Q: What does ML-r²SCAN+rVV10 give for monoclinic iridium tin telluride Ir3Sn2Te (P2_1/m)?
A: The net magnetic moment μ is 0.000 Bohr magnetons per atom.

Task: estimate the ML-r²SCAN and r²SCAN+rVV10 result for Sb4Se3S3 (Pmc21).
Answer: n 3.68

Q: What does ML-r²SCAN give for orthorhombic Ca7Sc2Zn12Ga9Si2 (Amm2)?
A: The imaginary part of the dielectric constant due to interband transitions at 1 eV is 36.6.

Task: estimate the ML-r²SCAN result for hexagonal Ca3ZnAl3V2 intermetallic (P-62m).
Answer: CIELAB lightness L* 79.3

Q: What does ML-r²SCAN+rVV10 with HSE06 band edges give for a NiS(02-21) contact to ScN(100) (remark: this method failed a lab check)?
A: The Schottky barrier to the valence band is 0.61 eV.

Q: What does ML-r²SCAN give for cubic rubidium orthoborate (Rb3BO3) (P2_13)?
A: The absolute value of the hydrostatic piezoelectric charge coefficient is 0.00 pC/N.

Q: What does ML-r²SCAN and PBEsol+U give for tetragonal manganese bismuth selenide (Bi2MnSe4) (P4_2/mcm)?
A: The n is 3.81.

Q: What does ML-r²SCAN shifted to the HSE06 gap + spin-orbit coupling give for monoclinic calcium scandium iodide CaSc2I8 (C2/m)?
A: The optical absorption edge at 10 μm⁻¹ (direct transitions only) is 3.33 eV.

Q: What does ML-r²SCAN+U and HSE06 give for triclinic FeY(BSe3)2 (P-1)?
A: The IR intensity summed over all modes is 3834 km/mol.

Q: What does ML-r²SCAN+rVV10 give for trigonal Y4As2Se3 (P-3m1)?
A: The density is 5.12 g/cm^3.

Task: estimate the ML-r²SCAN result for triclinic BaAl2SiSe6 (P1).
Answer: absolute value of the hydrostatic piezoelectric charge coefficient 7.12 pC/N

Q: What does ML-r²SCAN+rVV10 give for monoclinic Y2O2(TeO3) (C2/c)?
A: The atomisation energy per atom is 6.07 eV per atom.